## Sr2Bi2Te5 (space group P-3m1), (0001) surface, from the bulk band edges
ML-HSE06 results
ionisation energy: 5.65 eV

## C5H3ClCuNO (100) (space group P21/c), from the bulk band edges
ML-r2SCAN+rVV10 results
ionisation energy: 4.19 eV

## PdSeS (120) (space group P212121), from the bulk band edges
ML-r2SCAN+rVV10 results
ionisation energy: 5.37 eV

## Mg8Hg3BeS12 (001) (space group P1), from the bulk band edges
ML-r²SCAN results
ionisation energy: 6.60 eV

## Tl3CdCl5 (30-1) (space group C2/m), from the bulk band edges
ML-HSE06 results
ionisation energy: 6.60 eV

## C34H22N2S6 (space group R3m), (11-20) surface, from the bulk band edges
ML-r²SCAN results
ionisation energy: 5.22 eV

## Ac3ScO6 (3-1-21) (space group R-3), from the bulk band edges
ML-r²SCAN results
ionisation energy: 4.33 eV

## Ba2As2WO10 (100) (space group P4322), from the bulk band edges
ML-HSE06 results
ionisation energy: 7.99 eV